P10Pd (100) (No. 2) / ML-r²SCAN+rVV10 / surface energy γ: 0.2 J/m²
Hf12Ta3TiN13 (Pmm2) / ML-r²SCAN+rVV10 / estimated electronic band gap: 0.0 eV
Mg2Cr3N5 (Cmc21), (010) surface / ML-r²SCAN / work function Φ: 3.6 eV
C2H8AgN2O4Re (100) (No. 2), from the bulk band edges / ML-HSE / VBM depth below vacuum: 6.4 eV
ordered CsI0.625Br0.375 (No. 166) / ML-r²SCAN+rVV10 / electron band mass: 0.4 m_e
Nb/H-terminated diamond (001) Schottky contact / ML-r²SCAN / interface energy: 2.5 J/m²
ZrHfSe (P4/nmm), (100) surface / an ML model of the study of adsorption in HSE06+D4 (starting from r²SCAN's structures) / H* adsorption energy ΔE_ads (hybrid DFT, HSE06+D4): -1.2 eV
Ga10In5Ru18Sc3 (No. 25) / ML-r²SCAN / intraband plasma frequency: 3.7 eV
Co2NbTe4 (No. 227) / ML-r²SCAN / estimated electronic band gap: 0.0 eV
K5LiV2CrCl18 (P3m1) / ML-r²SCAN+U / electron band mass: 8 m_e
O2Sc2Sr2Te3 (No. 2) / ML-r²SCAN+rVV10 / electron band mass: 1.1 m_e
MnO21Si8Sr4 (11-20) (No. 146) / ML-r²SCAN / VBM depth below vacuum: 4.4 eV
Al12Ba12Ga9Rh3Zr10 (No. 63) / ML-r²SCAN / intraband plasma frequency: 1.4 eV
In2P4SnZn (No. 121), P vacancy (VP), at the chemical potential limit most favorable to the defect / ML-r²SCAN with HSE06 band edges (remark: further charges may be stable) / formation energy with the Fermi level at midgap: 1.7 eV
crystalline Mo3Mg electrode on amorphous ZrO2 / ML-r²SCAN (remark: a learned potential made the glass; this method failed a lab check) / EWF: 3.8 eV
IrReZr (10-10) (No. 189) / ML-r²SCAN / work function Φ: 4.0 eV